Calculated results with some random noise added

approximate HSE gives a P dopant on a Ge site paired with a P dopant on a Si site in zinc-blende Si0.5Ge0.5 (F-43m) (compositionally ordered alloy) (remark: P_Ge–P_Si can rearrange into a lower defect; P_Si(+1) can rearrange into a lower defect) a binding energy (positive if they attract) (P_Ge(+1) + P_Si(+1) + e⁻ → P_Ge–P_Si(+1)) of -0.1 eV.
approximate HSE gives a B dopant on a Ga site paired with an O dopant on a N site in wurtzite GaN a binding energy (positive if they attract) (B_Ga(0) + O_N(+1) → B_Ga–O_N(+1)) of 0.48 eV.
approximate HSE gives a C dopant on an O site paired with the Cu interstitial in monoclinic HfO2 (P21/c) (remark: C_O–Cu_i(+7) may not be converged; C_O–Cu_i(+5) may not be converged; a level of C_O–Cu_i may be missing) a transition level above valence band (+7/+5) of 1.86 eV.
approximate HSE predicts that a Mg dopant on a Hf site paired with a Si dopant on a Hf site in ordered Hf0.5Zr0.5O2 (Pc) (compositionally ordered alloy) (remark: the host may rearrange around Mg_Hf–Si_Hf(0)) has a transition level above valence band (0/-2) of 1.95 eV.
approximate HSE predicts that a Ga dopant on an Al site in α-Al2O3 (R-3c) (remark: some electrons of Ga_Al(-2) may be the host's own) has a transition level above valence band (0/-2) of 7.09 eV.
approximate HSE gives a F dopant on an O site paired with a Sn dopant on a Ga site in β-Ga2O3 (C2/m) a transition level above valence band (+2/0) of 3.56 eV.
approximate HSE predicts that Zr on Y's site next to a vacancy of O in cubic Y2O3 (Ia-3) has a binding energy (positive if they attract) (Zr_Y(-1) + v_O(0) → Zr_Y–v_O(-1)) of 0.08 eV.
approximate HSE predicts that a B dopant on a Si site paired with a N dopant on an O site in alpha-quartz O2Si has a binding energy (positive if they attract) (between neutral defects) of 2.29 eV.
approximate HSE predicts that a Ga-site vacancy in GaInO4Zn (P2/m) (compositionally ordered alloy) (remark: the host may rearrange around v_Ga(0); v_Ga can rearrange into a lower defect) has a transition level above valence band (0/-3) of 1.82 eV.
approximate r²SCAN predicts that interstitial B diffusion in O4SiZr (I41/amd) (zircon-type, charge state -1) has a migration barrier (in all three dimensions) of 1.13 eV.
approximate HSE predicts that an As dopant on a Si site paired with a F dopant on a C site in 4H-CSi (P63mc) has a transition level above valence band (+1/0) of 1.85 eV.
approximate HSE predicts that a substitutional Si impurity paired with the H interstitial in diamond (C) has a binding energy (positive if they attract) (Si_C(0) + H_i(+1) → Si_C–H_i(+1)) of 0.14 eV.
approximate HSE gives a substitutional Ga impurity paired with the Cu interstitial in c-Si a binding energy (positive if they attract) (Fermi level at the valence band's top) of 0.37 eV.
approximate HSE gives interstitial Sn diffusion in HfO4Si (I41/amd) (zircon-type, charge state 0) (remark: The lowest form's or the saddle's largest moves, in the smaller cell and then in HSE06, add up to over 0.8 Å, so HSE06's value is less sure) a migration barrier (along [0 0 1]) of 0.38 eV.
approximate HSE predicts that a Ge dopant on a Zr site paired with a Ta dopant on a Zr site in baddeleyite (O2Zr) has a transition level above valence band (+1/-1) of 3.46 eV.
approximate HSE predicts that a C dopant on a N site paired with a B-site vacancy in BN (F-43m) (remark: C_N–v_B can rearrange into a lower defect) has a binding energy (positive if they attract) (C_N(0) + v_B(0) → C_N–v_B(0)) of 2.11 eV.
approximate HSE gives N on Se's site next to N on Se's site in 2H-WSe2 (P63/mmc) (remark: N_Se–N_Se(-1) has its parts in two layers) a binding energy (positive if they attract) (N_Se(-1) + N_Se(0) → N_Se–N_Se(-1)) of 0.09 eV.
approximate r²SCAN predicts that Pt migration by the interstitial mechanism in ZnO (P63mc) (wurtzite, charge 0) has a migration barrier (within the (0 0 1) plane) of 1.12 eV.
approximate HSE gives a Zn-site vacancy paired with a Zn-site vacancy in TeZn (F-43m) (remark: v_Zn–v_Zn can rearrange into a lower defect) a transition level above valence band (-2/-3) of 1.08 eV.
approximate HSE predicts that a substitutional C impurity paired with a substitutional C impurity in diamond-cubic Ge has a transition level above valence band (-1/-2) of 0.42 eV.
approximate HSE gives a Mg dopant on a Ga site paired with an As-site vacancy in cubic AsGa a transition level below conduction band (-1/-2) of 0.02 eV.
approximate HSE predicts that a F-site vacancy in fluorite CaF2 has a transition level above valence band (+1/0) of 7.74 eV.
approximate HSE predicts that a Ge dopant on a Si site paired with a P dopant on a Si site in beta-N4Si3 (remark: Ge_Si–P_Si(-5) has rearranged away from the named sites; some electrons of Ge_Si–P_Si(-5) may be the host's own; Ge_Si–P_Si(-5) may not be converged; some electrons of P_Si(-3) may be the host's own) has a binding energy (positive if they attract) (Ge_Si(-2) + P_Si(-3) → Ge_Si–P_Si(-5)) of -1.54 eV.
approximate HSE predicts that Ti on In's site next to interstitial H in bixbyite In2O3 (Ia-3) has a binding energy (positive if they attract) (Ti_In(+1) + H_i(+1) → Ti_In–H_i(+2)) of -0.41 eV.
approximate HSE predicts that Hf on Ge's site next to interstitial H in α-quartz GeO2 (P3121) (remark: the host may rearrange around Hf_Ge–H_i(-1)) has a transition level above valence band (+1/-1) of 5 eV.
approximate r²SCAN gives interstitial He diffusion in Mo (Im-3m) (bcc) a migration barrier (in all three dimensions) of 0.18 eV.
approximate HSE gives a vacancy of As next to interstitial H in cubic BAs (F-43m) (remark: v_As–H_i(0) can rearrange into a lower defect; v_As–H_i can rearrange into a lower defect) a transition level above valence band (+1/0) of 0.87 eV.
approximate HSE predicts that a Ga dopant on a Mg site paired with a Mg-site vacancy in MgO (Fm-3m) has a transition level below conduction band (+2/+1) of 6.74 eV.
approximate HSE gives N on O's site next to a vacancy of O in hexagonal La2O3 (P-3m1) (remark: a level of N_O–v_O may be missing) a binding energy (positive if they attract) (N_O(0) + v_O(+2) → N_O–v_O(+2)) of -0.37 eV.
approximate HSE gives a Te dopant on an As site paired with an In-site vacancy in CuAu-type In0.5Ga0.5As (compositionally ordered alloy) (remark: v_In can rearrange into a lower defect) a binding energy (positive if they attract) (Te_As(+1) + v_In(-2) → Te_As–v_In(-1)) of 0.95 eV.